Read every value below as a machine-learned estimate of what the stated method would give, not as a calculation or measurement. Some random noise has been added.

Modelling TiO2(110) (rutile structure) coated with Ni(001), with C at a coverage of 0.23 ML at the boundary (remark: this method failed a lab check: a work of adhesion's change between two substrates) with surrogate r2SCAN+rVV10, one finds that the relaxed separation work (lower of the values for leaving the impurity on the film or on the substrate) is about 1.3 J/m2.
The surrogate r2SCAN data give the relaxed work of separation for the In(101)/rock salt-type ZrC(110) boundary decorated with 0.60 ML of F (remark: not checked against measurements) as about 1.6 J/m2.
Checked the surrogate r2SCAN+rVV10 relaxed separation energy per unit area for the TiN(001)/TaN-ended ε-Fe2N-type Ta2N(-12-11) interface with 8.8 atoms of B per square nanometre (remark: this method has passed no lab check, and failed one on pairs that react) and got 2.12 J/m2.
For reference, the surrogate r2SCAN relaxed work of separation (cost per unit area of detaching the film, with the impurity on the more favourable face) for an interface holding F at a dose of 4.6e14 cm^-2 between W(110) and LaPO4(010) (monazite structure) (remark: not checked against measurements) is 0.9 J/m2.
